Rough figures, taken from calculations and perturbed at random

ferroelectric orthorhombic hafnium(IV) oxide, vacancy-nitrogen pair (V(O)–N(O)) / approximate HSE (remark: a level of N_O–v_O may be missing) / (3+/+) defect level above the top of the valence band 1.48 eV
α-aluminum(III) oxide in R-3c, #167, titanium-gallium pair (Ti(Al)–Ga(Al)) / approximate HSE / (+/0) defect level above the top of the valence band 4.24 eV